crystal  symmetry  system  functional  remark  formation energy with Fermi level at valence band top (charge 0) [eV]
BeO  P63mc  F on O's site, in the growth that favours it most  ML-r2SCAN with HSE06 band edges  further charges may be stable  4.0
Zn5Ga6O14  P2_1/c  substitutional chlorine on the oxygen site, in the growth limit that most favours this defect  ML-r2SCAN with HSE06 band edges  further charges may be stable  1.8
Mg2Ge2AsP3  C2  phosphorus-on-arsenic antisite defect, in the growth limit that most favours this defect  ML-r2SCAN with HSE06 band edges  further charges may be stable  0.0
Ba2SiSe4  Pnma  substitutional potassium on the barium site, in the growth limit that most favours this defect  ML-r2SCAN with HSE06 band edges  further charges may be stable  0.6
MgCN2  R-3m  substitutional aluminum on the magnesium site, in the growth limit that most favours this defect  ML-r2SCAN with HSE06 band edges  further charges may be stable  3.2
CuCdGaS3  Cm  substitutional palladium on the gallium site, in the growth limit that most favours this defect  ML-r2SCAN with HSE06 band edges  further charges may be stable  1.2
Ba2LaSbO6  R-3  barium-on-lanthanum antisite defect, in the growth limit that most favours this defect  ML-r2SCAN with HSE06 band edges  further charges may be stable  1.6
Bi2O3  P2_1/c  substitutional tin on the bismuth site, in the growth limit that most favours this defect  ML-r2SCAN with HSE06 band edges  further charges may be stable  1.9